ML-r2SCAN+rVV10 gives Cs9Sc3Te15P4 (P-1) a shear modulus of 6.7 GPa.
ML-r2SCAN gives a TiB2/Cd2SeTe (110) Schottky contact an interface energy of 2.06 J/m².
ML-r2SCAN predicts that EuTi29WN21O17 (P-4m2) has a shear modulus of 114 GPa.
ML-r2SCAN+rVV10 with HSE06 band edges gives Ir2P (100)/t-ZrO2 (001), coincidence cell 2 (remark: this method failed a lab check) an electron barrier of 1.64 eV.
ML-r2SCAN gives Li4TlO2I3 (Pbam) (remark: without LO-TO splitting) a highest zone-center phonon frequency of 693 cm-1.
ML-r2SCAN gives amorphous gallium lanthanum scandium oxynitride (La/(Ga+La+Sc) = 0.13, Sc/(Ga+La+Sc) = 0.06, N/(N+O) = 0.09) (remark: a learned potential made the glass) an estimated gap with tail states of 3.00 eV.
ML-r2SCAN gives the (001) K3Mo4N8 surface (P-4) a surface energy of 0.45 J/m2.
ML-r2SCAN gives a La5Si3/GaN (10-10) Schottky contact an interface energy of 0.08 J/m².